# A fitted model's guesses (not first-principles results)

ML-r²SCAN gives Co3Ga4Mn2 [C2/m] a size of the spin polarisation at Fermi level of 0.3 %.

ML-r²SCAN predicts that Pd2RuY5 [P4/mmm] has a volume of 24.1 Å³/atom.